About these data: all values are estimated by a machine-learned model of the named method and are neither calculated nor measured. Some random noise has been added.

Within surrogate DFT-r2SCAN, the relaxed separation energy per unit area for the NiAl(110)-on-Mo₂C(111) (ζ-Fe2N structure) interface carrying a sheet density of 5.1e14 aluminum atoms per cm² (remark: not checked against measurements) comes to 2.3 J m-2.
The impurity-modified work of separation for a film of Tl(0001) on OsB₂(110) (ruthenium diboride structure) with chlorine at 6.7 atoms per nm² at the interface (remark: this method has passed no lab check, and failed one on pairs that react), according to surrogate r²SCAN+rVV10, is 0.50 J m-2.
In this work, the work of adhesion (energy per area to part the interface into relaxed surfaces, leaving the impurity where the energy is lower) for Cr(110) on Ta₂C(0001) (anti-CdI2 structure) with 7.6 atoms of hydrogen per square nanometre where the two meet (remark: this method has passed no lab check, and failed one on pairs that react) at the surrogate r²SCAN+rVV10 level is 4.3 J m-2.
In the surrogate r²SCAN+rVV10 description of the Cr(110)/Y₂O₃(110) (bixbyite structure) junction incorporating 7.6e14 atoms/cm² of fluorine (remark: this method failed a lab check: a work of adhesion's change between two substrates), the relaxed separation energy per unit area is 1.09 J m-2.
If surrogate DFT-r2SCAN is used for W(110) in contact with N-ended TaN(10-12) (tungsten carbide structure) across an interface containing 7.0 atoms of hydrogen per square nanometre (remark: not checked against measurements), the resulting relaxed work of separation (cost per unit area of detaching the film, with the impurity on the more favourable face) is 2.57 J m-2.
For the interface between Pb(001) and B-ended NbB₂(0001) (aluminium diboride structure) containing carbon at a coverage of 0.62 ML (remark: this method has passed no lab check, and failed one on pairs that react), surrogate r²SCAN+rVV10 gives the relaxed adhesion energy (work per area to split the interface, minimized over which surface keeps the impurity) as 0.9 J m-2.
Surrogate r²SCAN+rVV10 work of adhesion (energy per area to part the interface into relaxed surfaces, leaving the impurity where the energy is lower) for TiAl(101)/Hf-ended SrHfO₃(101) (orthorhombic perovskite structure) with nitrogen at a coverage of 0.40 ML between film and substrate (remark: this method failed a lab check: a work of adhesion's change between two substrates): 1.7 J m-2.
What does surrogate DFT-r2SCAN give for the relaxed work of adhesion of Cr(110) in contact with TiO₂(100) (rutile structure) across an interface containing carbon at an areal density of 6.2 nm^-2 (remark: not checked against measurements)? 1.3 J m-2.
For Rh(111) on O-ended PtCoO₂(0001) (delafossite structure) with 8.3 manganese atoms per square nanometre trapped beneath the film (remark: not checked against measurements), the interfacial work of separation expected from surrogate DFT-r2SCAN is about 3.4 J m-2.
Note on the Sr(111)/Ta₂C(01-11) (anti-CdI2 structure) boundary decorated with an amount of carbon equivalent to 1.44 ML (remark: not checked against measurements): separation energy per unit area (after relaxation, impurity kept on the side that minimizes the energy) with surrogate DFT-r2SCAN is about 2.24 J m-2.
The surrogate r²SCAN+rVV10 value of the work of adhesion (energy per area to part the interface into relaxed surfaces, leaving the impurity where the energy is lower) for the W(110)/NaF(001) (rock salt structure) stack with 0.33 ML of aluminum between the layers (remark: this method failed a lab check: a work of adhesion's change between two substrates) is about 1.13 J m-2.
The surrogate DFT-r2SCAN interfacial work of separation for In(101)/SiC(11-20) (4H structure) with hydrogen impurities at 5.6e14 cm⁻² between film and substrate (remark: not checked against measurements) is 0.8 J m-2.
